Machine-learning estimates for known or invented materials (not simulated directly).

NaNbO₃–KTaO₃ heterointerface, coherently strained to (001)-oriented Ba₀.₅Pb₀.₅TiO₃ / an ML model of a dielectric-dependent hybrid+SOC (remark: this method failed a lab check) / hole barrier from the first layer into the second 0.19 eV
LaAlₓIn₁₋ₓO₃ (x = 0.5)–LaₓY₁₋ₓScO₃ (x = 0.5) heterointerface, coherently strained to (001)-oriented LaAl₀.₂₅In₀.₇₅O₃ / an ML model of a dielectric-dependent hybrid+SOC (remark: this method failed a lab check) / hole barrier from the first layer into the second -0.04 eV
LaInO₃–KₓAg₁₋ₓNbO₃ (x = 0.5) heterointerface, coherently strained to (001)-oriented LaAl₀.₂₅Y₀.₇₅O₃ / an ML model of a dielectric-dependent hybrid+SOC (remark: this method failed a lab check) / hole barrier from the first layer into the second -0.35 eV
BiScO₃–AgNbO₃ heterointerface, coherently strained to (001)-oriented SrTiO₃ / an ML model of a dielectric-dependent hybrid+SOC (remark: this method failed a lab check) / hole barrier from the first layer into the second 0.04 eV